Estimates, from a fitted model

Columns: ML-estimated band gap [eV]; ML-estimated thermal conductivity [W/(cm K)]; ML-estimated highest phonon frequency [meV]
CdSe$_{0.9}$O$_{0.1}$ is 1.62 0.030 37.5
thallium cobalt sulfide (TlCoS$_{2}$) is 0.79 0.024 47.5
cesium aluminum sulfide (CsAlS$_{3}$) is 3.17 0.009 71.9
bismuth barium selenide (Bi$_{1.995}$Ba$_{0.005}$Se$_{3}$) is 0.28 0.013 21.5
indium gallium mercury selenide (In$_{0.7}$Ga$_{1.3}$HgSe$_{4}$) is 1.81 0.010 32.4
RbSnAsSe$_{5}$ is 1.58 0.0061 36.2
In₂SiPbS₆ is 2.24 0.0073 69.0
GaTe4S8 is 1.63 0.011 52.3
As$_{15}$Au is 0.78 0.023 32.9
Cu$_{2}$CdSiS$_{3.9}$Se$_{0.1}$ (space group Pmn2$_{1}$, #31) is 2.56 0.015 65.0
N$_{0.95}$O$_{0.05}$ is 6.36 0.016 313
GaAs$_{0.47}$P$_{0.53}$ is 2.01 0.22 45.4
tin magnesium oxide (Sn$_{0.98}$Mg$_{0.02}$O$_{2}$) is 3.86 0.70 97.6
BiSeBr0.98Cl0.02 is 1.53 0.0073 24.8
GaAgSeO is 1.90 0.011 77.9
copper nickel oxide (Cu$_{1.8}$Ni$_{0.2}$O) is 2.41 0.037 76.4
manganese indium gallium selenide (MnIn$_{6}$Ga$_{2}$Se$_{13}$) is 1.83 0.011 33.4
Fe$_{2}$(S$_{2}$O$_{5}$)(SO$_{3}$) is 3.24 0.026 136
Nb6VP3Se25 is 1.02 0.013 61.8
LiSc(SeO$_{3}$)$_{2}$ (space group Pnma, #62) is 5.59 0.020 108
samarium neodymium chromium sulfide (Sm$_{0.03}$Nd$_{0.97}$CrS$_{3}$) is 1.19 0.017 46.5
LuTa0.85P0.15S4 is 1.91 0.019 58.7
Eu$_{3}$Tl$_{6}$Si$_{3}$SnSe$_{14}$ is 1.66 0.0042 51.1
ZnS0.83Se0.17 is 3.29 0.070 41.0